{"compound": "RhBa5", "space_group": "Cmmm", "method": "ML-r²SCAN", "Im ε_inter at ħω = 0.75 eV": 29.3}
{"compound": "Zr10Ta5Mn9", "space_group": "Pmmn", "method": "ML-r²SCAN", "T_lum (film thickness 10 nm) [%]": 19.2}
{"compound": "Y2HoLu3Mg12", "space_group": "R3m", "method": "ML-r²SCAN", "characteristic Debye temperature Θ [K]": 298}
{"compound": "LaSnF7", "space_group": "P21/c", "method": "ML-r²SCAN", "effective hole mass for density of states calculations [m0]": 23.3}
{"compound": "CdBr2", "space_group": "P-3m1", "method": "ML-r2SCAN+rVV10", "ZPE [meV atom⁻¹]": 19.0}
{"compound": "Ba4MgZnTe2O4", "space_group": "C2", "method": "ML-HSE", "electronic contribution to the polarizability [Å³ per formula unit]": 38.2}
{"compound": "CdMg7Se8", "space_group": "F-43m", "method": "ML-r²SCAN", "highest phonon frequency ω_max [cm⁻¹]": 336}
{"compound": "SrMg2Ge", "space_group": "P63/mmc", "method": "ML-r²SCAN", "Im ε_inter at ħω = 1 eV": 15.0}
{"compound": "HfZrO4(001) (P21) [ferroelectric hafnia (100)] covered by HfZrO4(101) (P-1) [baddeleyite (-101)]", "method": "ML-r2SCAN+rVV10 with HSE06 band edges", "conduction band discontinuity ΔEc (positive if higher in the film) [eV]": 0.08}
{"compound": "PtRhZnAl", "space_group": "F-43m", "method": "ML-r²SCAN", "Fermi velocity vF (rms) [×10⁵ m/s]": 5.56}
{"compound": "K4Cu2Te2S", "space_group": "Pbcn", "method": "ML-r2SCAN shifted to the HSE06 gap", "refractive index nc at 589 nm": 2.30}
{"compound": "LaHfTaAl2", "space_group": "R-3m", "method": "ML-r²SCAN", "DOS at the Fermi level [per eV per atom]": 0.713}
{"compound": "Sb2Te3(0001) (R-3m)/BaMgF4(010) (Cmc21)", "method": "ML-r2SCAN+rVV10", "shortest distance across the interface [Å]": 3.26}
{"compound": "Al3AsS3", "space_group": "R3m", "system": "neutral S vacancy", "method": "ML-r2SCANh", "change in total supercell magnetisation on introducing a vacancy [μB]": 0.000}
{"compound": "YIr3AuB", "space_group": "P6/mmm", "method": "ML-r²SCAN", "second-order elastic constant C33 [GPa]": 399}
{"compound": "BaCo2Se2S2", "space_group": "Cccm", "system": "T/K = 300", "method": "ML-r²SCAN", "percentage of κ_lat carried by phonon coherences": 3.8}